Surrogate-model predictions

formula  symmetry  system  method  remark  result
HfZrO4  Pc  1NN complex of C at a site normally held by O with Lu on the Zr sublattice, an ordered alloy  ML-estimated HSE06  shallow levels aren't counted  ε(-1/-3) − E_V 3.43 eV
monoclinic HfO2  -  complex of substitutional Li on the Hf site and Lu occupying one Hf site at nearest-neighbour separation  ML-HSE06  shallow levels aren't counted  ε(-1/-2) referenced to the valence band edge 1.42 eV
quartz-type GeO2  -  Ca on the Ge sublattice immediately neighbouring an empty O lattice site  ML-predicted HSE06  shallow levels aren't counted  transition level above valence band (0/-1) 4.09 eV
cubic diamond (C)  -  1NN complex of one F atom in an interstitial position with a single B atom replacing C  surrogate HSE06  shallow levels aren't counted  ε(-1/-2) above the valence band maximum 1.68 eV
hexagonal La2O3  -  Sn on La's site next to interstitial Mn  ML-HSE06  shallow levels aren't counted  position of the -1/-2 level above the VBM 4.45 eV
Si2N2O  Cmc21  P on O's site next to Sn on Si's site  estimated HSE06  shallow levels aren't counted  E(+2/+1) − E_VBM 0.75 eV
4H-SiC  P63mc  Pt_C-S_Si pair  estimated HSE06  shallow levels aren't counted  (+2/+1) level measured from the valence band maximum 1.28 eV
α-quartz SiO2  -  Ag_Si-C_Si pair  ML-predicted HSE06  shallow levels aren't counted  transition level above valence band (-1/-2) 3.34 eV